compound; symmetry; system; method; remark; result
Ga3Zr in contact with a-SiO2; -; -; ML-DFT (r2SCAN); a learned potential made the glass; work of separation with slabs frozen at the interface geometry 0.3 J/m2
WPtNiSi amorphous alloy (atomic ratio W:Pt:Ni:Si = 53:13:7:27); -; -; ML-DFT (r2SCAN); a learned potential made the glass; density (d) 15.1 g/cm³
SnO2; P4_2/mnm, tetragonal; point defect S_{O}; ML-r2SCAN with HSE06 band edges; further charges may be stable; ε(0/+1) − Ev 1.0 eV
amorphous Si56Al26Y18 oxide; -; -; ML-DFT (r2SCAN); a learned potential made the glass; energy of formation per atom -3.1 eV atom⁻¹
Mn3Pd20Si6; Fm-3m; -; ML-DFT (r2SCAN); -; shear modulus μ 49 GPa
Pm-3m HoTl(110) on Fd-3m C(110); -; -; ML-r2SCAN+rVV10 with HSE06 band edges; "this method failed a lab check; 4f levels left out"; Schottky barrier to the conduction band 4.4 eV
Zr6Mn6Sc; P6/mmm, hexagonal; Sc_Zr–Zr_Sc double antisite, charge: 0; ML-DFT (r2SCAN); -; formation energy of a close antisite pair 0.0 eV
PtWSe3; P312; -; ML-r2SCAN+rVV10; -; heat of formation -0.4 eV atom⁻¹